Within ML-r²SCAN, the (C_N + N_C) defect complex in MgCN2 (No. 166) (charge: 0) is found to have an E_f (close antisite pair) of 3.24 eV. Within ML-r²SCAN, the (S_Os + Os_S) defect complex in Y4ZnOs5S7 (No. 12) (charge: 0) is found to have an E_f (close antisite pair) of 3.20 eV. Within ML-r²SCAN, the (Pd_Sn + Sn_Pd) defect complex in AgSnAsPd (No. 79) (charge: 0) is found to have an E_f (close antisite pair) of 1.28 eV. Within ML-r2SCAN+rVV10, the (Se_Ge + Ge_Se) defect complex in GeSe (No. 62) (charge: 0) is found to have an E_f (close antisite pair) of 2.98 eV. The (H_Mg + Mg_H) defect complex in Mg(N3)2·6H2O (No. 69) (charge: 0) was studied in ML-r²SCAN, where its E_f (close antisite pair) equals 1.23 eV. Y and Ga on each other's sites in Y3GaO7 (P21) (charge: 0) was studied in ML-r2SCAN+U, where its E_f (close antisite pair) equals 1.62 eV. The (S_Y + Y_S) defect complex in Y2Bi4S3O18 (No. 63) (charge: 0) was studied in ML-r²SCAN, where its E_f (close antisite pair) equals 4.58 eV. The (Th_C + C_Th) defect complex in ThTaC2 (No. 166) (charge: 0) was studied in ML-r²SCAN, where its E_f (close antisite pair) equals 9.55 eV. Within ML-r2SCAN+rVV10, the (Ti_Ni + Ni_Ti) defect complex in Ti5Ni3 (No. 166) (charge: 0) is found to have an E_f (close antisite pair) of 0.92 eV. Ga and Cr on each other's sites in Cr4GaB6 (Cmmm) (charge: 0) was studied in ML-r²SCAN, where its E_f (close antisite pair) equals 2.69 eV. Within ML-r²SCAN, the (Sn_Mg + Mg_Sn) defect complex in LaMgSn6 (No. 123) (charge: 0) is found to have an E_f (close antisite pair) of 0.29 eV. Rb and Sr on each other's sites in Rb2SrCa6 (Fmmm) (charge: 0) was studied in ML-r²SCAN, where its E_f (close antisite pair) equals -0.08 eV. The (Cr_Ni + Ni_Cr) defect complex in CuNi2CrO6 (No. 11) (charge: 0) was studied in ML-r2SCAN+U, where its E_f (close antisite pair) equals 0.46 eV. The (Ru_Ge + Ge_Ru) defect complex in Sc3Ru2Ge3 (No. 63) (charge: 0) was studied in ML-r²SCAN, where its E_f (close antisite pair) equals 1.79 eV. Within ML-r²SCAN, the (Sc_Ca + Ca_Sc) defect complex in Sc2Ca13 (No. 2) (charge: 0) is found to have an E_f (close antisite pair) of 0.04 eV. The (Si_La + La_Si) defect complex in La8Si3Te4S (No. 166) (charge: 0) was studied in ML-r2SCAN+rVV10, where its E_f (close antisite pair) equals 7.27 eV.